These calculated values have been blurred a little, so none is exact

When Si occupying one Zr site adjacent to the La-on-Zr substitution in monoclinic ZrO2 [P21/c] is calculated with approximate HSE06 (remark: the host may rearrange around La_Zr–Si_Zr(+1)), the (+1/0) level measured from the valence band maximum is -0.17 eV. We ran approximate HSE06 on Ge on Al's site next to a vacancy of N in wurtzite AlN (remark: Ge_Al–v_N(-4) may not be converged; a lower state of Ge_Al–v_N(-3) may be missing) and found that its thermodynamic charge transition level (-3/-4) from the valence band is 5.3 eV.